# Properties predicted by machine learning for known or invented materials

rhombohedral magnesium gallate (#160) by ML-r²SCAN and r²SCAN+rVV10 -> optical dielectric constant 3.5
monoclinic CrBiO₅ (#15) by ML-r²SCAN+U and HSE06 -> optical dielectric constant 4.8